Surrogate-model predictions

1. SiC (space group F-43m), interstitially diffusing I, q = +1, 3C: surrogate r2SCAN activation energy for migration 1.67 eV
2. TiO2, interstitially diffusing Se in charge state 0, rutile: estimated r2SCAN migration barrier 1.07 eV